ML estimates for real and hypothetical materials (not first-principles results)

| compound | symmetry | method | heat of formation [eV per atom] |
|---|---|---|---|
| RbK2S3 | Cmcm, orthorhombic | ML-r2SCANh | -1.09 |
| CaMn4Se5 | Pmmn | ML-r2SCAN+rVV10 | -1.15 |